{"compound": "amorphous B14Hf81Ta5 alloy", "method": "ML-r2SCAN", "remark": "a learned potential made the glass; the modulus is about 15% above a fully relaxed glass's", "elastic modulus (E) [GPa]": 103}
{"compound": "orthorhombic Y2GeO5", "space_group": "Pnma", "method": "ML-r2SCAN", "optical dielectric constant": 3.81}